Surrogate-model predictions

monoclinic HfO2, Fe on Hf's site next to a vacancy of O / estimated HSE06 (remark: shallow levels aren't counted) / transition level above valence band (0/-1) 4.35 eV